Surrogate-model predictions for materials that may not exist (not first-principles results):

When Ta₃Zr₄ (space group No. 71) is calculated with ML-PBEsol+SOC, the bulk resistivity at room temperature is 58 μΩ cm.
When Os₂MgGe (space group No. 194) is calculated with ML-r²SCAN, the bulk resistivity at room temperature is 45.3 μΩ cm.
When FeNiC2 (space group Amm2) is calculated with ML-r²SCAN, the bulk resistivity at room temperature is 38.2 μΩ cm.
When Ca₃AlO (space group No. 63) is calculated with ML-PBEsol, the bulk resistivity at room temperature is 39.0 μΩ cm.
When ScHf₃Al₈ (space group No. 156) is calculated with ML-r²SCAN, the bulk resistivity at room temperature is 41.0 μΩ cm.
We ran ML-PBEsol+SOC on YIr2Si2 (space group I4/mmm) and found that its bulk resistivity at room temperature is 18.5 μΩ cm.
When Sc₃NiIr₂ (space group No. 126) is calculated with ML-PBEsol, the bulk resistivity at room temperature is 8.0 μΩ cm.
We ran ML-PBEsol+SOC on MgNiBi (space group No. 82) and found that its bulk resistivity at room temperature is 26.0 μΩ cm.
We ran ML-r²SCAN on Ti4InMo16N24 (space group Pm) and found that its bulk resistivity at room temperature is 100 μΩ cm.
When CrV₃N₄ (space group No. 187) is calculated with ML-r²SCAN, the bulk resistivity at room temperature is 13.0 μΩ cm.
We ran ML-r²SCAN on Ta₄Sb (space group No. 87) and found that its bulk resistivity at room temperature is 55 μΩ cm.
We ran ML-r²SCAN on Y₄AlP₅ (space group No. 71) and found that its bulk resistivity at room temperature is 45.7 μΩ cm.
When Y3Lu3Ag4 (space group R-3) is calculated with ML-PBEsol, the bulk resistivity at room temperature is 126 μΩ cm.
When WFe2Ni (space group P-4m2) is calculated with ML-r²SCAN, the bulk resistivity at room temperature is 19.9 μΩ cm.
When Np₂NiIr₃ (space group No. 166) is calculated with ML-r²SCAN, the bulk resistivity at room temperature is 61 μΩ cm.
When RuGa₄Al (space group No. 140) is calculated with ML-r²SCAN, the bulk resistivity at room temperature is 82 μΩ cm.
We ran ML-PBEsol on Y3Cu2Ga (space group Cmcm) and found that its bulk resistivity at room temperature is 96 μΩ cm.
When Mg2Cu3P (space group Pmm2) is calculated with ML-r²SCAN, the bulk resistivity at room temperature is 12.3 μΩ cm.
When Ag₆ZnGa (space group No. 162) is calculated with ML-r²SCAN, the bulk resistivity at room temperature is 7.5 μΩ cm.
When PdZn₅ (space group No. 189) is calculated with ML-PBEsol+SOC, the bulk resistivity at room temperature is 7.3 μΩ cm.
We ran ML-PBEsol+SOC on PdCuBe₄ (space group No. 216) and found that its bulk resistivity at room temperature is 11.6 μΩ cm.
When NdBC (space group No. 19) is calculated with ML-r²SCAN, the bulk resistivity at room temperature is 47 μΩ cm.
When Ni₂CaGe₂N₂ (space group No. 11) is calculated with ML-r²SCAN, the bulk resistivity at room temperature is 33.0 μΩ cm.
When WFe2 (space group Fd-3m) is calculated with ML-r²SCAN, the bulk resistivity at room temperature is 40.6 μΩ cm.
When SrAg₂Zn₃ (space group No. 63) is calculated with ML-r²SCAN, the bulk resistivity at room temperature is 24.9 μΩ cm.
When ScPdGa (space group No. 62) is calculated with ML-r²SCAN, the bulk resistivity at room temperature is 40.4 μΩ cm.
When Na₂La₇BRh (space group No. 187) is calculated with ML-r²SCAN, the bulk resistivity at room temperature is 160 μΩ cm.
We ran ML-r²SCAN on CoAu₂Te₅ (space group No. 2) and found that its bulk resistivity at room temperature is 79 μΩ cm.
When Nd2RhP3 (space group P6/mmm) is calculated with ML-r²SCAN, the bulk resistivity at room temperature is 56 μΩ cm.
We ran ML-r²SCAN on LuGa₂ (space group No. 141) and found that its bulk resistivity at room temperature is 24.4 μΩ cm.
We ran ML-PBEsol+SOC on PdPLi (space group No. 198) and found that its bulk resistivity at room temperature is 45.6 μΩ cm.
When Co₄Ir₇Si₆ (space group No. 229) is calculated with ML-PBEsol, the bulk resistivity at room temperature is 76 μΩ cm.